Estimates, from a fitted model

# ML-estimated forbidden gap [eV]; ML-estimated Debye θ [kelvins]; ML-estimated thermal conductivity [W/(m K)]; ML-estimated high-frequency dielectric constant; ML-estimated point of fusion [kelvin]
Sn2SbS1.4Se0.6I3 1.56, 146, 0.46, 9, 680
RbNa2Gd6BrO10 (space group #62) 4.82, 339, 1.4, 3.8, 2000
GaSiTe 1.47, 234, 11, 10, 1100
Ba2CaWSe6 1.26, 183, 0.63, 6.9, 1400
Ba0.993Hg0.007Te 3.31, 169, 3.8, 5.4, 2000
CoFeO2 (space group #166) 2.40, 464, 12, 5.4, 1800
LiEu2GaS4 2.09, 272, 1.7, 5.4, 1500
BaTi0.26Zr0.74O3 3.62, 513, 3.8, 4.7, 2500
CaLuScTiO6 3.67, 525, 2.1, 4.5, 2200
Ag6InNdO10Te2 2.48, 231, 0.60, 4.8, 1200
In2SiHgSe6 1.89, 184, 0.65, 7.3, 1100
HAuN3 2.75, 174, 3.1, 4.9, 470
Mg0.08Zn0.92As2 1.13, 288, 3.1, 10, 1000
ZnPSe2S 2.63, 210, 2.0, 7.2, 970
Co0.3Fe2.7O4 1.74, 538, 7.0, 6.1, 1700
VS2F 1.10, 297, 2.6, 6.9, 870